compound & functional & remark & energy of formation [eV per atom] \\
\hline
glassy AsSbSeS (atomic ratio As:Sb:Se:S = 15:31:33:21) & ML-r2SCAN+D3 & a learned potential made the glass & -0.14 \\